Surrogate-model predictions

1. Zr3AlN(001) [Cmcm] on a calcium zirconate (100) [Pnma] substrate: ML-r2SCAN+rVV10 (remark: this method failed a lab check: work of separation) separation work 2.01 J/m²
2. tin(100) [I41/amd] on a copper germanium telluride (010) [Imm2] substrate: ML-r2SCAN+rVV10 separation work 0.58 J/m²
3. Y6WO12(11-20) [R-3] on an AgScO2(0001) [R-3m] substrate: ML-r2SCAN+rVV10 separation work 1.66 J/m²
4. tungsten(110) [Im-3m] on a terbium arsenide (100) [Fm-3m] substrate: ML-r2SCAN+rVV10 separation work 2.48 J/m²
5. tin dioxide (110) [P42/mnm] on a hafnium triselenide (001) [P21/m] substrate: ML-r2SCAN+rVV10 separation work 0.34 J/m²
6. ruthenium(10-10) [P63/mmc] on a lanthanum fluoride selenide (0001) [P63/mmc] substrate: ML-r2SCAN+rVV10 (remark: this method failed a lab check: work of separation) separation work 1.23 J/m²
7. Ir(111) on B-ended ZrB2(0001) (aluminium diboride structure): ML-r2SCAN+rVV10 (remark: this method has passed no lab check, and failed one on pairs that react) ideal work of separation (W_sep) 5.03 J/m²
8. cobalt distannide (100) [I4/mcm] on a Sc3InN(111) [Pm-3m] substrate: ML-r2SCAN+rVV10 separation work 2.2 J/m²
9. tantalum dioxide (101) [P42/mnm] on a FeNi3(111) [Pm-3m] substrate: ML-r2SCAN+rVV10 separation work 2.89 J/m²
10. Pd4Se(100) [P-421c] on a SrAgP(10-10) [P63/mmc] substrate: ML-r2SCAN+rVV10 (remark: this method failed a lab check: work of separation) separation work 2.01 J/m²
11. PrCd(110) [Pm-3m] on a zinc aluminate (110) [Fd-3m] substrate: ML-r2SCAN+rVV10 (remark: this method failed a lab check: work of separation) separation work 1.94 J/m²
12. P4/mmm TaRu(101) on Fm-3m KH(100): ML-r2SCAN+rVV10 (remark: this method failed a lab check: work of separation) separation work 1.15 J/m²
13. P6/mmm MgB2(10-11) on Immm K2PtS2(011): ML-r2SCAN+rVV10 (remark: this method failed a lab check: work of separation) separation work 0.63 J/m²
14. thallium(0001) bonded to lithium gallate (010) (β-NaFeO2 structure): ML-r2SCAN+rVV10 (remark: this method failed a lab check: a work of adhesion's change between two substrates) ideal work of separation (W_sep) 0.57 J/m²
15. tantalum dioxide (101) [P42/mnm] on a BaSiN2(010) [Cmce] substrate: ML-r2SCAN+rVV10 (remark: this method failed a lab check: work of separation) separation work 0.49 J/m²
16. Fm-3m Ac(100) on P4mm BaTiO3(110): ML-r2SCAN+rVV10 (remark: this method failed a lab check: work of separation) separation work 1.63 J/m²
17. NbRh3(111) [Pm-3m] on a palladium ditelluride (0001) [P-3m1] substrate: ML-r2SCAN+rVV10 separation work 2.41 J/m²
18. I41/amd YSi2(001) on Pm-3m YZn(100): ML-r2SCAN+rVV10 separation work 2.79 J/m²
19. ZrMo2(110) [Fd-3m] on a TiRu(111) [Pm-3m] substrate: ML-r2SCAN+rVV10 separation work 5.23 J/m²
20. Im-3m Na(111) on Fm-3m ZrB12(111): ML-r2SCAN+rVV10 separation work 1.96 J/m²
21. niobium diboride (10-11) [P6/mmm] on a barium selenide (100) [Fm-3m] substrate: ML-r2SCAN+rVV10 (remark: this method failed a lab check: work of separation) separation work 0.77 J/m²
22. niobium monoxide (110) [Pm-3m] on a titanium(10-10) [P63/mmc] substrate: ML-r2SCAN+rVV10 separation work 3.45 J/m²
23. P6/mmm YbSi2(11-20) on P213 PdGa(100): ML-r2SCAN+rVV10 separation work 1.89 J/m²
24. beryllium(0001) [P63/mmc] on a thallium hexachloroplatinate (100) [Fm-3m] substrate: ML-r2SCAN+rVV10 (remark: this method failed a lab check: work of separation) separation work 0.3 J/m²